Estimates, from a fitted model

# ML-estimated band gap [eV]; ML-estimated Debye characteristic temperature [K]; ML-estimated zero-frequency dielectric constant; ML-estimated bulk modulus [GPa]
Cs0.5SnPb1.75Se0.04S3.96: 1.64 173 40.4 26.3
BaBiAgSe₃: 0.98 181 32.4 38.8
Sr₀.₀₆Ca₀.₉₄FeO₂: 2.25 429 16.3 98
K₃Fe₀.₉In₀.₁O₃: 2.42 299 9.8 45.3
CsDyMgSe₃: 2.81 182 10.6 26.4
SrMg(CO₃)₂: 6.78 492 7.4 83
Sm₀.₆Tb₃.₄TiSe₄O₄: 0.35 280 26.6 85
Tm2SnP2Se2S8: 2.23 222 11.0 31.9